Q: What does ML-r²SCAN+rVV10 shifted to the HSE06 gap give for In2Se5 [Pbcn]?
A: The birefringence value (Δn) at λ = 589 nm is 0.89.